Estimated by a model fitted to DFT

A15 Nb₃Te(111)/fcc Cu(110) interface; estimated r2SCAN+rVV10; ideal work of separation: 3.89 J/m2
D03 Fe₃Al(110)/hexagonal Hf₅Al₃N(101̄0) interface; estimated r2SCAN+rVV10; ideal work of separation: 3.54 J/m2
hexagonal SrAg₅(101̄0)/orthorhombic ScGe(111) interface; estimated r2SCAN+rVV10; ideal work of separation: 1.53 J/m2
tetragonal ZrH₂(101)/hexagonal WN(101̄0) interface; estimated r2SCAN+rVV10; ideal work of separation: 2.6 J/m2
Ce(111) on Mo5Si3(101) (W5Si3 structure); estimated r2SCAN+rVV10 (remark: this method has passed no lab check, and failed one on pairs that react); ideal work of separation: 3.41 J/m2
α2-Ti₃Al(0001)/rhombohedral Al₄C₃(0001) interface; estimated r2SCAN+rVV10 (remark: this method failed a lab check: work of separation); ideal work of separation: 2.14 J/m2
tetragonal TaAs(001)/cubic NiMnSb(110) interface; estimated r2SCAN+rVV10; ideal work of separation: 3.3 J/m2
tetragonal TaO₂(100)/monoclinic MoO₂(101̄) interface; estimated r2SCAN+rVV10; ideal work of separation: 3.98 J/m2
perovskite YScO₃(100)/hexagonal GaN(101̄0) interface; estimated r2SCAN+rVV10; ideal work of separation: 2.09 J/m2
cubic Co₂MnSi(211)/cubic ZrIr₃(100) interface; estimated r2SCAN+rVV10; ideal work of separation: 4.85 J/m2
P6/mmm YCo5(0001) on P4/nmm ZrSiS(001); estimated r2SCAN+rVV10; ideal work of separation: 2.11 J/m2
trigonal CaMg₂Bi₂(0001)/cubic NaBr(110) interface; estimated r2SCAN+rVV10; ideal work of separation: 0.42 J/m2
hexagonal Hf₅Ge₃(101̄0)/α-Pa(101) interface; estimated r2SCAN+rVV10; ideal work of separation: 3.71 J/m2
rock-salt TbTe(100)/cubic Sc₂O₃(100) interface; estimated r2SCAN+rVV10 (remark: this method failed a lab check: work of separation); ideal work of separation: 1.17 J/m2
orthorhombic TiSi(001)/fcc Co(100) interface; estimated r2SCAN+rVV10; ideal work of separation: 3.8 J/m2
P6/mmm CoSn(20-21) on Fm-3m CoSi2(110); estimated r2SCAN+rVV10; ideal work of separation: 2.76 J/m2
P63/mmc Mg(0001) on F-43m CuI(111)B; estimated r2SCAN+rVV10 (remark: this method failed a lab check: work of separation); ideal work of separation: 0.4 J/m2
rock-salt PaAs(100)/tetragonal Cu₂HgSiTe₄(001) interface; estimated r2SCAN+rVV10 (remark: this method failed a lab check: work of separation); ideal work of separation: 0.94 J/m2
tetragonal PaAs₂(001)/tetragonal W₂B(001) interface; estimated r2SCAN+rVV10; ideal work of separation: 4.11 J/m2
rhombohedral B₁₃C₂(011̄2)/orthorhombic Zr₃AlN(001) interface; estimated r2SCAN+rVV10; ideal work of separation: 4.18 J/m2
R-3m Sb(0001) on P63/mmc CuS(0001); estimated r2SCAN+rVV10; ideal work of separation: 0.73 J/m2
cubic LaPb₃(110)/trigonal SiO₂(101̄1) interface; estimated r2SCAN+rVV10 (remark: this method failed a lab check: work of separation); ideal work of separation: 2.18 J/m2
A15 Nb₃Te(100)/α-Ti₃SiC₂(0001) interface; estimated r2SCAN+rVV10; ideal work of separation: 4.21 J/m2
α-Pa(110)/orthorhombic RuB₂(001) interface; estimated r2SCAN+rVV10; ideal work of separation: 5.35 J/m2